Estimated by a model fitted to DFT

the corundum-type Al2O3(11−20)/Sc(0001) interface was studied in estimated r²SCAN+rVV10 (remark: this method failed a lab check: a work of adhesion's change between two substrates), where its interfacial work of separation equals 2.3 J/m2.
Within estimated r²SCAN+rVV10, a film of hexagonal HfB2(0001) on β-ThCl4(101) (remark: this method failed a lab check: work of separation) is found to have an interfacial work of separation of 1.2 J/m2.
Within estimated r²SCAN+rVV10, a film of cubic ScPt3(111) on α-Al(100) is found to have an interfacial work of separation of 3.9 J/m2.
R-3m PdCoO2(0001) on Fm-3m Th(100) was studied in estimated r²SCAN+rVV10, where its interfacial work of separation equals 5.5 J/m2.
Within estimated r²SCAN+rVV10, a film of orthorhombic FeB(210) on B1 MgO(100) (remark: this method failed a lab check: work of separation) is found to have an interfacial work of separation of 1.1 J/m2.
Within estimated r²SCAN+rVV10, Pm-3m TmTl(111) on Pbcn W2C(010) is found to have an interfacial work of separation of 3.5 J/m2.
Within estimated r²SCAN+rVV10, a film of tetragonal TaRu(110) on orthorhombic KAs(001) (remark: this method failed a lab check: work of separation) is found to have an interfacial work of separation of 0.7 J/m2.
Within estimated r²SCAN+rVV10, a film of rutile-type RuO2(110) on zircon-type HfSiO4(100) (remark: this method failed a lab check: work of separation) is found to have an interfacial work of separation of 0.9 J/m2.
a film of tetragonal CuAu(001) on monoclinic Ga2O3(100) was studied in estimated r²SCAN+rVV10 (remark: this method failed a lab check: work of separation), where its interfacial work of separation equals 1.4 J/m2.
Within estimated r²SCAN+rVV10, a film of hexagonal LaCu2(10-10) on CsCl-type TiRe(110) is found to have an interfacial work of separation of 3.7 J/m2.
Fddd TiSi2(001) on I4/mcm Pt3Ge(211) was studied in estimated r²SCAN+rVV10, where its interfacial work of separation equals 3.9 J/m2.
a film of antifluorite Rh2P(110) on rhombohedral LaAlO3(11-20) was studied in estimated r²SCAN+rVV10 (remark: this method failed a lab check: work of separation), where its interfacial work of separation equals 1.3 J/m2.
Within estimated r²SCAN+rVV10, the TiSi-terminated Ti5Si3(0001)/CuPd(110) interface (remark: this method has passed no lab check, and failed one on pairs that react) is found to have an interfacial work of separation of 3.8 J/m2.
a film of rutile-type RuO2(100) on hexagonal Pt2Ge(11-21) was studied in estimated r²SCAN+rVV10, where its interfacial work of separation equals 1.6 J/m2.
a film of β-Ta2N(11-2-1) on hexagonal close-packed Os(0001) was studied in estimated r²SCAN+rVV10, where its interfacial work of separation equals 5.1 J/m2.
a film of cubic Co2MnSi(110) on orthorhombic perovskite BaTiO3(100) was studied in estimated r²SCAN+rVV10 (remark: this method failed a lab check: work of separation), where its interfacial work of separation equals 1.4 J/m2.
a film of cubic Ba3SnO(110) on hexagonal Ru(10-11) was studied in estimated r²SCAN+rVV10, where its interfacial work of separation equals 1.9 J/m2.
Within estimated r²SCAN+rVV10, the LaGaO3(010)/Hf(0001) interface (remark: this method failed a lab check: a work of adhesion's change between two substrates) is found to have an interfacial work of separation of 4 J/m2.
Within estimated r²SCAN+rVV10, Pm-3m ZrIr3(111) on Fm-3m Co2FeAl(100) is found to have an interfacial work of separation of 4.5 J/m2.
Within estimated r²SCAN+rVV10, a film of hexagonal Hf2S(0001) on hexagonal Zr(10-11) is found to have an interfacial work of separation of 4.2 J/m2.
Within estimated r²SCAN+rVV10, a film of β-Ta2N(10-10) on rhombohedral NaHF2(11-20) (remark: this method failed a lab check: work of separation) is found to have an interfacial work of separation of 1.1 J/m2.
Pm-3m SrTl(111) on Pnma LaInO3(110) was studied in estimated r²SCAN+rVV10 (remark: this method failed a lab check: work of separation), where its interfacial work of separation equals 1.8 J/m2.
a film of tetragonal CrO2(110) on orthorhombic CoGe2(110) was studied in estimated r²SCAN+rVV10, where its interfacial work of separation equals 2 J/m2.
Fd-3m PrMg2(110) on C2/m CoGe(001) was studied in estimated r²SCAN+rVV10, where its interfacial work of separation equals 3.3 J/m2.